Task: estimate the ML-HSE06 hybrid DFT result for Fr$_2$AgInBr$_6$ (#225).
Answer: estimated E$_g$ 1.30 eV

Q: What does ML-HSE06 hybrid DFT give for CrFe3Si2 (Cmmm)?
A: The estimated E$_g$ is 0.00 eV.

Q: What does ML-HSE06 hybrid DFT give for C$_{12}$H$_8$N$_2$O$_7$S (#9)?
A: The estimated E$_g$ is 3.30 eV.

Task: estimate the ML-HSE06 hybrid DFT result for PbMgGeCl6 (P-31c).
Answer: estimated E$_g$ 4.06 eV